Estimated by a model fitted to DFT

estimated DFT-HSE06 gives substitutional Ni paired with an O interstitial in diamond cubic silicon (space group No. 227) a binding energy (positive if they attract) (Ni_Si(+1) + O_i(0) → Ni_Si–O_i(+1)) of 0.5 eV. estimated DFT-HSE06 predicts that a La dopant on an In site paired with a Mg dopant on an In site in CuAu-type In₀.₅Ga₀.₅As (ordered alloy structure) has a binding energy (positive if they attract) (Fermi level at the conduction band's bottom) of 0.01 eV. ML-DFT-HSE06 gives a Be dopant on an In site paired with a Cl dopant on an O site in bixbyite indium oxide a binding energy (positive if they attract) (Fermi level at mid-gap) of 1.37 eV. surrogate DFT-HSE06 gives an Y dopant on a B site paired with a H interstitial in zincblende boron nitride a binding energy (positive if they attract) (Y_B(0) + H_i(+1) → Y_B–H_i(+1)) of 1.5 eV. estimated DFT-HSE06 predicts that a Mn dopant on an Al site paired with a Sc dopant on an Al site in wurtzite aluminum nitride (space group No. 186) has a binding energy (positive if they attract) (Mn_Al(+2) + Sc_Al(0) → Mn_Al–Sc_Al(+2)) of 0.04 eV. ML-DFT-HSE06 predicts that an Al dopant on a Sn site paired with an I dopant on an O site in tetragonal rutile tin dioxide has a binding energy (positive if they attract) (Al_Sn(-1) + I_O(+1) → Al_Sn–I_O(0)) of 1.24 eV. ML-DFT-HSE06 predicts that a Re dopant on a Zn site paired with a C interstitial in B4 zinc oxide has a binding energy (positive if they attract) (Re_Zn(+2) + C_i(+1) → Re_Zn–C_i(+3)) of -0.2 eV. ML-estimated DFT-HSE06 predicts that a Be dopant on a C site paired with a Mg dopant on a Si site in 4H-silicon carbide has a binding energy (positive if they attract) (Be_C(+1) + Mg_Si(+1) → Be_C–Mg_Si(+2)) of 1.91 eV. ML-DFT-HSE06 predicts that a N dopant on an O site paired with a vacant Si site in α-quartz silica (space group No. 154) has a binding energy (positive if they attract) (Fermi level at the valence band's top) of 4.84 eV. ML-predicted DFT-HSE06 predicts that an As-on-Ga antisite paired with a vacant As site in ZB gallium arsenide has a binding energy (positive if they attract) (between neutral defects) of 1.72 eV. ML-estimated DFT-HSE06 gives a F dopant on an O site paired with a Zn dopant on an Al site in theta-alumina a binding energy (positive if they attract) (F_O(+1) + Zn_Al(-1) → F_O–Zn_Al(0)) of 1.07 eV. ML-estimated DFT-HSE06 predicts that an As dopant on an O site paired with a Cr interstitial in cuprous oxide (space group No. 224) has a binding energy (positive if they attract) (As_O(-1) + Cr_i(+1) → As_O–Cr_i(0)) of 0.99 eV.